Estimated by a model fitted to DFT

Formula	System	Theory	E_bind (Fermi level at the valence band maximum, > 0 is attractive) [eV]
diamond cubic silicon	Fe interstitial neighboring substitutional Zn	ML-predicted HSE06	1.13